Estimates, from a fitted model

Columns: ML-estimated lattice parameter a [angstroms]; ML-estimated volume per atom [Å³]; ML-estimated modulus of elasticity [GPa]; ML-estimated highest zone-centre phonon frequency [cm⁻¹]
TbGa2B2C (I4/mmm, tetragonal): 3.638 12.88 178 1056
Co2.82Fe0.18O4 (Fd-3m, cubic): 8.84 9.49 194 679
Eu3Zn2Cu2As4 (P-3m1, trigonal): 4.205 21.8 92 210
potassium hexafluorostannate(IV) (Fm-3m, cubic): 6.77 15.50 31.4 579
K2RbEuAs2O8 (P-3m1, trigonal): 6.130 16.47 62 920
V1.1Se0.13Te1.87 (P-3m1, trigonal): 4.145 23.8 46.9 270
NdGa4As12 (Im-3, cubic): 9.76 22.2 91 279
Ag3TaS2 (P4132, cubic): 6.42 18.15 74 324
LaMn3Co2 (P6/mmm, hexagonal): 6.137 16.02 109 276
HoSbO4 (I41/amd, tetragonal): 7.11 13.24 160 798
HfBe22 (Fd-3m): 8.88 8.73 291 894
Tm2Al6B4Mn (R-3m): 6.88 13.56 239 680
SmCo4As12 (Im-3, cubic): 8.41 16.96 197 315
ZrNi4Au (F-43m, cubic): 6.89 13.24 234 334
Ni4.8Ru0.2P2 (P63cm, hexagonal): 8.41 11.16 173 410
Fe0.8Ga1.2O3 (R-3c): 5.411 10.12 241 715